Machine-learning estimates, not calculations

orthorhombic GeAsSe(001) with a tetragonal Cu₂ZnGeS₄(001) overlayer | surrogate r2SCAN+rVV10 | work of separation W_sep 0.5 J/m²
rhombohedral MnTiO₃(011̄2) with a bcc Mo(110) overlayer | surrogate r2SCAN+rVV10 (remark: this method failed a lab check: work of separation) | work of separation W_sep 2.2 J/m²
orthorhombic SiS₂(100) with a cubic TiIr₃(111) overlayer | surrogate r2SCAN+rVV10 (remark: this method failed a lab check: work of separation) | work of separation W_sep 1.74 J/m²
I4/mmm NbPd3(101) on P-3m1 Nd2O3(01-11) | surrogate r2SCAN+rVV10 (remark: this method failed a lab check: work of separation) | work of separation W_sep 2.16 J/m²
Fm-3m Cu(111) on Fm-3m HoTe(100) | surrogate r2SCAN+rVV10 | work of separation W_sep 1.71 J/m²
cubic V₃Sb(111) with a cubic HfRu(111) overlayer | surrogate r2SCAN+rVV10 | work of separation W_sep 4.65 J/m²
tetragonal Ca₂ZnN₂(110) with a hexagonal BN(0001) overlayer | surrogate r2SCAN+rVV10 | work of separation W_sep 0.26 J/m²
fcc Pt(110) with an orthorhombic ZrTe₅(010) overlayer | surrogate r2SCAN+rVV10 | work of separation W_sep 1.82 J/m²
C2/c Nb2O5(100) on Fm-3m K2Se(111) | surrogate r2SCAN+rVV10 | work of separation W_sep 0.39 J/m²
rhombohedral BiI₃(011̄2) with a cubic Si(110) overlayer | surrogate r2SCAN+rVV10 | work of separation W_sep 0.95 J/m²
P42/m PdS(110) on R-3m NaScO2(10-14) | surrogate r2SCAN+rVV10 | work of separation W_sep 0.51 J/m²
cubic Si(100) with an orthorhombic Ni₃B(001) overlayer | surrogate r2SCAN+rVV10 (remark: this method failed a lab check: work of separation) | work of separation W_sep 4.22 J/m²
bcc W(100) with a hexagonal Tc(0001) overlayer | surrogate r2SCAN+rVV10 | work of separation W_sep 5.63 J/m²
hexagonal Hf₅Ge₃(0001) with a tetragonal FeNi(001) overlayer | surrogate r2SCAN+rVV10 | work of separation W_sep 3.62 J/m²
cubic ZnGa₂O₄(100) with a cubic LaN(100) overlayer | surrogate r2SCAN+rVV10 | work of separation W_sep 1.65 J/m²
Ta(110) on O-ended PtCoO2(0001) (delafossite structure) | surrogate r2SCAN+rVV10 (remark: this method has passed no lab check, and failed one on pairs that react) | work of separation W_sep 5.25 J/m²